# A fitted model's guesses for materials that may not exist (not first-principles results)

At the ML-r2SCAN with HSE06 band edges level, N_Te in beryllium telluride (space group P63mc) (optimal growth conditions for forming the defect) (remark: further charges may be stable) shows a defect formation energy of the 0 charge state for EF at the valence band edge of 3.00 eV.

At the ML-DFT-r2SCAN level, CuMoZr2 (space group P4/mmm) shows a mean sound velocity vm of 2.53 km s⁻¹.

At the ML-DFT-r2SCAN level, Fe4SmSb12 (space group Im-3) (remark: 4f moments left out) shows a volume dependence of the magnetic moment, ∂ln m/∂ln V of 5.23.

At the ML-DFT-r2SCAN level, RhGa4Ni (space group I4/mcm) shows a negative of the ratio of the real to the imaginary part of the permittivity at 633 nm of 0.40.

According to ML-DFT-r2SCAN, Rh5Pd15Ga4Al8 (space group Pmna) has a second-order elastic constant C33 of 263 GPa.

According to ML-DFT-r2SCAN, In2CuLa8 (space group C2/m) has a reflectance at 450 nm of 61.5 %.

At the ML-DFT-r2SCAN level, AlNi4Rh3S8 (space group P-43m) shows a mean sound velocity vm of 2.92 km s⁻¹.

At the ML-DFT-r2SCAN level, Sc4Pd2Ag (space group R-3m) shows a density of electronic states at εF of 0.75 per eV per atom.

According to ML-DFT-r2SCAN, Fe4Nb2Ti (space group Immm) has a negative of the ratio of the real to the imaginary part of the permittivity at 633 nm of 0.03.

According to ML-r2SCAN+rVV10 with HSE06 band edges, the bcc Na(110)/cubic GaP(110) contact (remark: this method failed a lab check) has a Schottky barrier to the valence band of 1.06 eV.

At the ML-r2SCAN+rVV10 level, Al4As2PN (space group I-42d) (for T = 300 K) shows a specific-heat-weighted anharmonic phonon linewidth in percent of frequency of 0.47.

At the ML-DFT-r2SCAN level, Pd7CoAl8NbHo2 (space group P4/mmm) (remark: probably metallic, and in good metals electrons carry most of the heat) shows a minimal lattice thermal conductivity (k_min) of 0.93 W/(m K).